Surrogate-model predictions

At the ML-r²SCAN+rVV10 level, a film of P-4m2 Si3Ge(210) [diamond structure (310)] on Pna21 BiInO3(100) shows a work of interfacial separation of 1.91 J/m^2.
According to ML-r²SCAN+rVV10, I4/mmm In(001) on P42/mnm MoO2(100) has a work of interfacial separation of 0.75 J/m^2.
According to ML-r²SCAN+rVV10, a film of P3121 Te(10-10) on Fm-3m Xe(110) has a work of interfacial separation of 0.17 J/m^2.
According to ML-r²SCAN+rVV10, a film of I4/mmm NbGa3(001) on I4/mcm W2B(001) has a work of interfacial separation of 5.67 J/m^2.
At the ML-r²SCAN+rVV10 level, a film of P4/mmm NbIr(110) on Cmcm YGe3(001) shows a work of interfacial separation of 3.84 J/m^2.
According to ML-r²SCAN+rVV10, a film of Fm-3m NbN(100) on Pm-3m CsPbCl3(100) (remark: this method failed a lab check: work of separation) has a work of interfacial separation of 0.65 J/m^2.
According to ML-r²SCAN+rVV10, P6/mmm YB2(10-11) on Im-3m Mo(100) has a work of interfacial separation of 3.88 J/m^2.
According to ML-r²SCAN+rVV10, a film of P63/mmc V2AlC(0001) on P63/mcm Y5Si3(0001) has a work of interfacial separation of 3.54 J/m^2.
According to ML-r²SCAN+rVV10, a film of Cmcm Pd3S(001) on Fm-3m DyH2(110) has a work of interfacial separation of 3.07 J/m^2.
According to ML-r²SCAN+rVV10, a film of I4/mmm In(101) on Fm-3m LaMg3(111) has a work of interfacial separation of 2.24 J/m^2.
At the ML-r²SCAN+rVV10 level, a film of P63/mmc Sm(0001) on Pnma Ni2Ge(100) shows a work of interfacial separation of 3.2 J/m^2.
According to ML-r²SCAN+rVV10, α-cristobalite-type SiO2(001) covered by Re(0001) (remark: this method failed a lab check: a work of adhesion's change between two substrates) has a work of separation (WoS) of 2.58 J/m^2.
According to ML-r²SCAN+rVV10, Ni(001) on Ca-ended CaSnO3(010) (orthorhombic perovskite structure) (remark: this method failed a lab check: a work of adhesion's change between two substrates) has a work of separation (WoS) of 1.37 J/m^2.
According to ML-r²SCAN+rVV10, P63/mcm Ta5N6(0001) on R-3m TlBiTe2(0001) (remark: this method failed a lab check: work of separation) has a work of interfacial separation of 1.43 J/m^2.
At the ML-r²SCAN+rVV10 level, a film of P63/mmc Ti3SiC2(10-12) on I4/mmm MoSi2(001) shows a work of interfacial separation of 3.54 J/m^2.
At the ML-r²SCAN+rVV10 level, a film of Pm-3m LaSn3(111) on P63/mmc Zr(10-11) shows a work of interfacial separation of 2.77 J/m^2.
At the ML-r²SCAN+rVV10 level, a film of P4/mmm FePt(101) on Fm-3m SrTe(100) (remark: this method failed a lab check: work of separation) shows a work of interfacial separation of 1.2 J/m^2.
At the ML-r²SCAN+rVV10 level, Fd-3m ScNi2(111) on P63/mmc Be(0001) shows a work of interfacial separation of 4.23 J/m^2.
At the ML-r²SCAN+rVV10 level, Pnma Ir2Si(001) on F-43m CuCl(100) (remark: this method failed a lab check: work of separation) shows a work of interfacial separation of 1.35 J/m^2.
At the ML-r²SCAN+rVV10 level, a film of P-62m CaAgAs(10-10) on P4/nmm PrOBr(001) shows a work of interfacial separation of 0.46 J/m^2.
At the ML-r²SCAN+rVV10 level, a film of P-6m2 WC(11-20) on Cmcm BaPdS2(010) (remark: this method failed a lab check: work of separation) shows a work of interfacial separation of 1.38 J/m^2.
At the ML-r²SCAN+rVV10 level, a film of P63/mmc CrSb(10-10) on P-6m2 WC(10-10) shows a work of interfacial separation of 2.44 J/m^2.
At the ML-r²SCAN+rVV10 level, a film of I4/m Ti4O5(001) on I4/mmm Sr4P2O(001) (remark: this method failed a lab check: work of separation) shows a work of interfacial separation of 1.44 J/m^2.
According to ML-r²SCAN+rVV10, a film of Pm-3m FeCo(110) on Pbca PdSe2(001) (remark: this method failed a lab check: work of separation) has a work of interfacial separation of 1.8 J/m^2.
According to ML-r²SCAN+rVV10, P4/nmm LaOF(001) on Cmce Ba2PdF6(100) has a work of interfacial separation of 1.43 J/m^2.
At the ML-r²SCAN+rVV10 level, I-42d CuGaS2(110) on Fm-3m Cs2TeCl6(110) shows a work of interfacial separation of 0.33 J/m^2.
At the ML-r²SCAN+rVV10 level, a film of I41/amd MoB(001) on Pbam Ti9Se2(010) shows a work of interfacial separation of 3.11 J/m^2.
According to ML-r²SCAN+rVV10, a film of P6422 TaSi2(0001) on Fm-3m Ni(100) has a work of interfacial separation of 5.3 J/m^2.
At the ML-r²SCAN+rVV10 level, P63/mmc Ti3AlC2(0001) on I4/mcm Hf2Si(211) shows a work of interfacial separation of 4.02 J/m^2.
According to ML-r²SCAN+rVV10, Mo-terminated MoB2(0001) covered by TiN(001) (remark: this method has passed no lab check, and failed one on pairs that react) has a work of separation (WoS) of 2.76 J/m^2.
At the ML-r²SCAN+rVV10 level, a film of I4/mmm WSi2(001) on Pm-3m HoTl(110) shows a work of interfacial separation of 2.82 J/m^2.
According to ML-r²SCAN+rVV10, a film of P63/mcm Sc5Ge3(10-10) on I-42d CuGaS2(101) (remark: this method failed a lab check: work of separation) has a work of interfacial separation of 2.18 J/m^2.